All results below come from a machine-learned surrogate that estimates what the named method would give; none is a calculation or measurement. Some random noise has been added.

For reference, the surrogate r²SCAN+rVV10 work of separation (relaxed separated slabs minus the joined interface, per unit area, with the impurity on its preferred side) for the Rh(001)/ThO2(111) stack with 12.9 atoms of fluorine per square nanometre between the layers (remark: this method failed a lab check: a work of adhesion's change between two substrates) is 1.69 J m-2.
With exchange and correlation described by surrogate r²SCAN, the impurity-modified work of separation for Ni(001) on rock salt-type TaN(001) with 1.5e15 atoms/cm² of carbon between them (remark: not checked against measurements) is 2.3 J m-2.
With surrogate r²SCAN+rVV10, the relaxed separation work for baddeleyite-type ZrO2(001) covered first with fluorine at a dose of 2.5e14 cm^-2 and then with Ir(111) (remark: this method failed a lab check: a work of adhesion's change between two substrates) is about 1.67 J m-2.
For the Ir(111)/Sr2TiO4(001) interface with an amount of chlorine equivalent to 0.67 ML (remark: not checked against measurements), the relaxed work of adhesion at the surrogate r²SCAN level of theory is 0.6 J m-2.
Within surrogate r²SCAN, the relaxed separation work (lower of the values for leaving the impurity on the film or on the substrate) for Na(110)/B-terminated ZrB2(0001) with 7.7 atoms/nm² of sulfur between film and substrate (remark: not checked against measurements) comes to 0.21 J m-2.
In surrogate r²SCAN+rVV10, the work of separation associated with BeO(11-20) covered first with an amount of hydrogen equivalent to 0.75 ML and then with Os(0001) (remark: this method failed a lab check: a work of adhesion's change between two substrates) is 0.45 J m-2.
Evaluating the impurity-modified work of separation for Os(0001) deposited over chromium at 10.5 atoms per nm² on Ni2Si(210) (remark: this method has passed no lab check, and failed one on pairs that react) with surrogate r²SCAN+rVV10 gives 4.22 J m-2.
For Sb(0001) on AlN(11-20) with 7.5e14 oxygen atoms per square centimetre where the two meet (remark: this method failed its lab check), we find the surrogate r²SCAN+rVV10 relaxed separation energy per unit area to be about 0.90 J m-2.
For the work of adhesion (energy per area to part the interface into relaxed surfaces, leaving the impurity where the energy is lower) for Cu(111) in contact with NiGe(111) across an interface containing a sheet density of 1.3e15 chromium atoms per cm² (remark: this method has passed no lab check, and failed one on pairs that react), the surrogate r²SCAN+rVV10 value is 3.28 J m-2.
Surrogate r²SCAN+rVV10 predicts the relaxed interfacial work of separation for the Al3Sc(111)-on-IrO2(110) interface carrying 6.7e14 atoms/cm² of fluorine (remark: this method has passed no lab check, and failed one on pairs that react) to be 3.48 J m-2.
The short answer is that the surrogate r²SCAN relaxed separation energy per unit area for the Pd(001)/C-terminated WC(0001) interface after the addition of chlorine at 0.42 monolayer coverage (remark: not checked against measurements) is 1.59 J m-2.
The short answer is that the surrogate r²SCAN relaxed interfacial work of separation for Cu(111) on Sr-terminated SrMoO3(001) with 12.7 atoms of boron per square nanometre trapped beneath the film (remark: not checked against measurements) is about 1.4 J m-2.
Result for a layer of CuZn(110) on a substrate of MoB2(01-12) with 13.0 hydrogen atoms per square nanometre sandwiched between them (remark: this method has passed no lab check, and failed one on pairs that react), surrogate r²SCAN+rVV10 level, relaxed work of adhesion: 1.19 J m-2.
We report the surrogate r²SCAN relaxed work of separation (impurity left on the energetically preferred surface) for Ir(111)/Ta2C(0001) with nitrogen at a coverage of 0.22 ML between film and substrate (remark: not checked against measurements) as 3.8 J m-2.
